Estimates from a network trained on simulations (not first-principles results).

amorphous ZrO2 with a crystalline MgNb overlayer / ML-r2SCAN (remark: a learned potential made the glass) / work of separation W_sep without relaxation: 2.91 J m-2
In0.25Al0.375Ga0.375As–Al0.9375Ga0.0625As heterointerface, strained to GaAs0.1875Sb0.8125 (110) / ML-HSE06 + SOC (remark: this method failed a lab check) / conduction band lineup (Al0.9375Ga0.0625As measured from In0.25Al0.375Ga0.375As): 0.48 eV